# Approximate values from a learned model for real and hypothetical materials

Calculations on cubic NiAlCr4S8 in F-43m with ML-DFT-HSE06 yield an electronic polarisability of 42 Å³ per formula unit.